These calculated values have been blurred a little, so none is exact

Q: What does approximate HSE06 give for the Si vacancy beside a V_Si vacancy in 4H-SiC (remark: v_Si–v_Si(-1) can rearrange into a lower defect; v_Si–v_Si(-2) can rearrange into a lower defect; the host may rearrange around v_Si–v_Si(-1))?
A: The energy of the -1/-2 transition above the valence band top is 1.92 eV.

Task: estimate the approximate HSE06 result for the first-neighbour pair formed by a single Fe atom replacing Ga and Zr at a site normally held by Ga in β-Ga2O3.
Answer: association energy for Fe_Ga(0) + Zr_Ga(+1) → Fe_Ga–Zr_Ga(+1) -0.4 eV

Q: What does approximate HSE06 give for P on Si's site next to Si on N's site in β-Si3N4 (remark: P_Si–Si_N(+2) can rearrange into a lower defect; the host may rearrange around P_Si–Si_N(+2); P_Si–Si_N(0) can rearrange into a lower defect; P_Si–Si_N can rearrange into a lower defect)?
A: The transition level above valence band (+2/0) is 2.27 eV.

Q: What does approximate HSE06 give for one B atom in place of a host C atom paired with a vacancy left by a missing C atom at nearest-neighbour distance in diamond?
A: The binding energy (positive if they attract) (Fermi level at mid-gap) is 1.11 eV.

Task: estimate the approximate HSE06 result for an interstitial H atom paired with interstitial H at nearest-neighbour distance in α-Al2O3.
Answer: binding energy (positive if they attract) (H_i(+1) + H_i(+1) → H_i–H_i(+2)) 0.28 eV

Task: estimate the approximate HSE06 result for Mg on Ti's site next to Y on Ti's site in anatase (TiO2).
Answer: binding energy at E_F = mid-gap 0.13 eV

Task: estimate the approximate HSE06 result for In(Zn) diffusing via V(Zn) in charge state -1 in zinc-blende ZnSe.
Answer: rate-limiting migration barrier (in all three dimensions) 1.66 eV

Q: What does approximate HSE06 give for one H atom in an interstitial position adjacent to the Y_Al substitutional defect in wurtzite AlN?
A: The binding energy (positive if they attract) (Y_Al(0) + H_i(+1) → Y_Al–H_i(+1)) is 0.58 eV.

Task: estimate the approximate HSE06 result for F on O's site next to interstitial H in rhombohedral LaAlO3.
Answer: reaction energy gain for F_O(+1) + H_i(-1) → F_O–H_i(0) 0.66 eV

Task: estimate the approximate HSE06 result for substitutional W on the Hf sublattice paired with a missing O atom in m-HfO2.
Answer: binding energy (positive if they attract) (W_Hf(0) + v_O(+2) → W_Hf–v_O(+2)) 0.27 eV

Task: estimate the approximate HSE06 result for F on the O site in hexagonal La2O3 [P-3m1].
Answer: +1/-1 level below the conduction band minimum -0.25 eV

Q: What does approximate r2SCAN give for Au in interstitial configuration carrying total charge +3 in bixbyite In2O3?
A: The migration enthalpy (in all three dimensions) is 1.4 eV.

Q: What does approximate HSE06 give for Zn substituting for Ga next to substitutional As on the N site in wurtzite GaN (remark: As_N–Zn_Ga can rearrange into a lower defect)?
A: The +1/0 level relative to the VBM is 0.08 eV.

Q: What does approximate HSE06 give for the H interstitial with the V_O defect as its nearest neighbour in cubic Y2O3 [Ia-3]?
A: The equilibrium binding energy at the host's own trapped hole's level is -0.49 eV.

Task: estimate the approximate HSE06 result for one Cl atom in place of a host O atom directly beside Al at a site normally held by Zr in baddeleyite (ZrO2).
Answer: ε(0/-1) − E_V 4.8 eV

Task: estimate the approximate HSE06 result for the Hf_Si substitutional defect next to a vacant Si site in α-quartz SiO2 [P3221] (remark: Hf_Si–v_Si can rearrange into a lower defect).
Answer: E_B (neutral) 1.72 eV

Q: What does approximate r2SCAN give for Zr substituting Cu and migrating via a Cu vacancy in Cu (fcc)?
A: The energy barrier for diffusion (excluding formation) (in all three dimensions) is 0.8 eV.

Task: estimate the approximate HSE06 result for Se at a Si site next to Te replacing a Si atom in Si-I.
Answer: ε(+1/0) referenced to the valence band edge 1.04 eV

Task: estimate the approximate HSE06 result for lithium substituting for zinc next to sulfur at an oxygen site in wurtzite ZnO (remark: Li_Zn probably holds its hole too weakly here; the host may rearrange around S_O(+2)).
Answer: energy gain upon Li_Zn(-1) + S_O(+2) → Li_Zn–S_O(+1) 1.73 eV

Q: What does approximate HSE06 give for the nearest-neighbour pair of F occupying one O site and H at an interstitial site in HfZrO4 [Pc] (an ordered alloy)?
A: The thermodynamic charge transition level (0/-2) from the valence band is 4.6 eV.

Task: estimate the approximate HSE06 result for the nearest-neighbour configuration of the Ga_Sn substitutional defect and the Na-on-Sn substitution in alpha-SnO [P4/nmm].
Answer: binding energy of the neutral pair 0.53 eV

Q: What does approximate r2SCAN give for interstitial C diffusion in GeO2 [P42/mnm] (rutile, charge +2)?
A: The migration energy (in all three dimensions) is 2.6 eV.

Task: estimate the approximate r2SCAN result for the +3 state of Al on interstitial sites in zinc-blende BAs.
Answer: migration energy (in all three dimensions) 2.33 eV

Q: What does approximate HSE06 give for one La atom in place of a host Hf atom in the first coordination shell of one F atom in place of a host O atom in HfSiO4 [I41/amd]?
A: The binding energy for F_O(+1) + La_Hf(-1) → F_O–La_Hf(0) is 0.83 eV.

Task: estimate the approximate HSE06 result for a nearest-neighbor pair of a Mg atom occupying a B site and C on the B site in bulk hexagonal BN.
Answer: energy gain upon C_B(+1) + Mg_B(-1) → C_B–Mg_B(0) 1.76 eV

Q: What does approximate HSE06 give for the Nb_Mo substitutional defect adjacent to Se substituting for S in bulk 2H-MoS2?
A: The binding energy in the neutral charge state is 0.04 eV.

Task: estimate the approximate HSE06 result for a complex of a vacant silicon site and interstitial fluorine in zinc-blende SiGe [F-43m] (an ordered alloy) (remark: v_Si–F_i(0) can rearrange into a lower defect; F_i can rearrange into a lower defect).
Answer: binding energy (positive if they attract) (between neutral defects) 2.69 eV

Task: estimate the approximate HSE06 result for Cu occupying one Ga site next to S occupying one As site in zinc-blende GaAs [F-43m].
Answer: fixed-charge binding energy (q = -1) 1.15 eV

Q: What does approximate r2SCAN give for Ru atom at an interstitial site [+4] in LiTaO3 (rhombohedral, unpaired electrons: 2) (remark: In r2SCAN the search met a form with two or more host atoms on other elements' sites, 1.9 eV under the path's top)?
A: The migration barrier (in all three dimensions) is 3.17 eV.